Estimated by a model fitted to DFT

According to ML-r²SCAN+rVV10, a film of tetragonal YB4 (001) on tetragonal MoO2 (001) has a W_sep of 3.48 J/m2.
According to ML-r²SCAN+rVV10, Fd-3m ZrW2(100) on I4/mmm BaO2(001) (remark: this method failed a lab check: work of separation) has a W_sep of 5.24 J/m2.
At the ML-r²SCAN+rVV10 level, P4/mbm Ta3B2(111) on Fm-3m Co2MnGe(111) shows a W_sep of 5.32 J/m2.
At the ML-r²SCAN+rVV10 level, a film of tetragonal NbAs (001) on antiperovskite Ti3AlN (110) shows a W_sep of 4.46 J/m2.
At the ML-r²SCAN+rVV10 level, a film of orthorhombic Pd3Te2 (010) on B2 TiRe (100) shows a W_sep of 3.47 J/m2.
According to ML-r²SCAN+rVV10, Immm CsO(011) on Fm-3m CaF2(110) has a W_sep of 0.29 J/m2.
According to ML-r²SCAN+rVV10, a film of L12 VIr3 (111) on tetragonal SrTiN2 (001) (remark: this method failed a lab check: work of separation) has a W_sep of 1.24 J/m2.
At the ML-r²SCAN+rVV10 level, a film of bcc W (111) on rhombohedral PdCoO2 (0001) shows a W_sep of 5.51 J/m2.
At the ML-r²SCAN+rVV10 level, a film of cubic Ir (111) on monoclinic NbSb2 (10-1) shows a W_sep of 2.69 J/m2.
At the ML-r²SCAN+rVV10 level, Ti(0001) on MgSiN2(100) (β-NaFeO2 structure) (remark: this method failed its lab check) shows a W_sep of 3.04 J/m2.
At the ML-r²SCAN+rVV10 level, a film of trigonal Ta2C (0001) on cubic SrTl (110) shows a W_sep of 2.43 J/m2.
According to ML-r²SCAN+rVV10, a film of hexagonal VP (10-10) on trigonal Ni2In3 (10-10) has a W_sep of 2.3 J/m2.
According to ML-r²SCAN+rVV10, P63/mmc V2AlC(0001) on Pnma IrSi(101) has a W_sep of 4.87 J/m2.
At the ML-r²SCAN+rVV10 level, a film of tetragonal CuAl2 (110) on rhombohedral Ca2PI (0001) (remark: this method failed a lab check: work of separation) shows a W_sep of 0.28 J/m2.
At the ML-r²SCAN+rVV10 level, a film of tetragonal TaMoN (001) on hexagonal Ta2GaC (0001) shows a W_sep of 3.05 J/m2.
At the ML-r²SCAN+rVV10 level, Im-3m Na(100) on Fm-3m Ba2MgWO6(100) (remark: this method failed a lab check: work of separation) shows a W_sep of 1.35 J/m2.